Q: What does ML-r2SCAN meta-GGA give for the (210) surface of cubic Rh3Ta (No. 221)?
A: The surface energy is 2.93 J/m2.

Q: What does ML-PBEsol with spin–orbit coupling give for hexagonal YHf2 (No. 194)?
A: The phonon-limited resistivity at 300 K is 75 μΩ cm.

Q: What does ML-r2SCAN meta-GGA give for CaPbTe2 (P4/mmm)?
A: The mean electron mass is 0.162 m_e.

Task: estimate the ML-r²SCAN+rVV10 result for a neutral bismuth vacancy (VBi) in tetragonal Al2BiSe4 (No. 126) (μ_Bi at the Bi-rich limit).
Answer: defect formation energy 2.55 eV

Task: estimate the ML-r2SCAN meta-GGA result for Nb3Co in contact with a-SiO2 (remark: a learned potential made the glass).
Answer: unrelaxed work of separation 2.06 J/m²

Task: estimate the ML-r2SCAN meta-GGA result for tetragonal Ru5OsSc4 (No. 123).
Answer: phonon-limited resistivity at 300 K 11.2 μΩ cm

Task: estimate the ML-r2SCAN meta-GGA result for monoclinic HgFrF4 (No. 15).
Answer: predicted band gap 0.80 eV

Q: What does ML-r²SCAN+rVV10 give for rhombohedral LaAlO3(01-12)/YScO3(001) (remark: this method failed a lab check)?
A: The work of separation is 2.38 J/m².